These calculated values have been blurred a little, so none is exact

approximate HSE06 gives an Al_Hf substitution next to a Mg atom occupying a Hf site in monoclinic HfO2 (remark: the host may rearrange around Al_Hf–Mg_Hf(0); the host may rearrange around Al_Hf–Mg_Hf(-1)) a transition level above valence band (0/-1) of 0.16 eV.